# A fitted model's guesses for known or invented materials (not calculations)

half-Heusler YNiSb, (100) surface plane / ML-r2SCAN / predicted Eg,surf: 0.03 eV
TlFeO(CO3) (Pbca) / ML-r2SCAN+U / elastic constant C66: 26.3 GPa
C5H5AgN2O2 (P21/c) / ML-r2SCAN+rVV10 and r2SCAN / intensity of the strongest IR band: 852 km/mol
La4CoRu (P2_1/c) / ML-r2SCAN / width of the energy range where the principal components of Re ε differ in sign: 0.000 eV